1. interface of KNbO3 with Sr0.5Ca0.5Hf0.5Sn0.5O3 on SrTiO3(001): an ML model of a dielectric-dependent hybrid + SOC (remark: this method failed a lab check) electron barrier from the first layer into the second 3.46 eV
2. LiTl2US4 (space group P2/m): ML-r2SCAN+rVV10 mean electron effective mass 4.7 m_e
3. LaPd2Mg3 (space group P6/mmm): ML-DFT (r2SCAN) bulk modulus 69 GPa
4. amorphous LaMgBOx (La:Mg:B = 41:34:25): ML-r2SCAN+rVV10 (remark: a learned potential made the glass) formation energy -3.23 eV/atom
5. amorphous silicon scandium magnesium oxide (Sc/(Si+Sc+Mg) = 0.11, Mg/(Si+Sc+Mg) = 0.06): ML-DFT (r2SCAN) (remark: a learned potential made the glass) predicted gap with tail states 4.52 eV
6. BaSr4Ga2 (space group Cmmm): ML-DFT (r2SCAN) plasma frequency 2.23 eV
7. amorphous silicon boron strontium oxide (B/(Si+B+Sr) = 0.17, Sr/(Si+B+Sr) = 0.05): ML-r2SCAN with HSE06's shift (remark: a learned potential made the glass; this method failed a lab check) predicted Tauc gap 7.50 eV
8. cubic CdTe(110) with a cubic CaF2(111) overlayer, fit 2: ML-r2SCAN+rVV10 (remark: this method failed a lab check) work of separation 0.22 J/m²
9. Mg2TeSe (space group Pna21): ML-r2SCAN+rVV10 formation energy -1.23 eV/atom
10. BaNi4Sc2 (space group P4_2/mnm), (211) slab: ML-RPBE adsorption energy of H by RPBE -0.64 eV
11. interface of PbZr0.5Hf0.5O3 with KTaO3 on AgNbO3(001): an ML model of a dielectric-dependent hybrid + SOC (remark: this method failed a lab check) electron barrier from the first layer into the second -0.41 eV
12. amorphous Zr–Nb–Si–B (39 at.% Zr, 23 at.% Nb, 26 at.% Si and 12 at.% B): ML-DFT (r2SCAN) (remark: a learned potential made the glass; the modulus is about 15% above a fully relaxed glass's) Young's modulus 145 GPa